A fitted model's guesses (not first-principles results)

When Co3ZrO5 (P63mc) is calculated with ML-GW (G0W0 from HSE06), the estimated VBM–CBM gap is 3.03 eV. We ran ML-HSE06+D3 on tetragonal Ga₅CuTe₈ (P4̄2m) and found that its estimated VBM–CBM gap is 1.05 eV. We ran ML-HSE on monoclinic CrSbTe₃W₇S₁₂ (P2₁) and found that its estimated VBM–CBM gap is 0.60 eV. When monoclinic Cs₂Ga₃P₅O₁₈ (P2/c) is calculated with ML-HSE, the estimated VBM–CBM gap is 6.65 eV. We ran ML-HSE on orthorhombic NiRhCo (Cmcm) and found that its estimated VBM–CBM gap is 0.00 eV. We ran ML-HSE on orthorhombic Nb₆LiCl₁₉ (Pmma) and found that its estimated VBM–CBM gap is 1.22 eV. We ran ML-HSE on monoclinic NpCsBS₄ (P2₁/m) and found that its estimated VBM–CBM gap is 1.81 eV. We ran ML-HSE on Y2Ge4N7 (P1) and found that its estimated VBM–CBM gap is 2.43 eV. When monoclinic TlO₃ (P2₁) is calculated with ML-HSE, the estimated VBM–CBM gap is 1.52 eV. When triclinic Dy₅SiS₅ (P1) is calculated with ML-HSE (remark: 4f levels left out), the estimated VBM–CBM gap is 0.00 eV. When trigonal LiCsO (P3̄m1) is calculated with ML-HSE, the estimated VBM–CBM gap is 3.16 eV. When Rb2KMn(CO)6 (P21/c) is calculated with ML-HSE, the estimated VBM–CBM gap is 3.43 eV.